Predictions of a model fitted to DFT for materials that may not exist (not simulated directly):

When amorphous Lu85N15 at 2.525 g/cm³ is calculated with ML-DFT-r2SCAN (remark: a learned potential made the glass), the static dielectric constant is 16. We ran an ML model of a dielectric-dependent hybrid + spin-orbit coupling on the interface of β-In$_{0.5}$Ga$_{1.5}$O$_{3}$ with β-Al$_{1.25}$Ga$_{0.75}$O$_{3}$ on β-Al$_{0.25}$Ga$_{1.75}$O$_{3}$(010) (remark: this method failed a lab check) and found that its valence-band offset (β-In$_{0.5}$Ga$_{1.5}$O$_{3}$ minus β-Al$_{1.25}$Ga$_{0.75}$O$_{3}$) is 0.1 eV.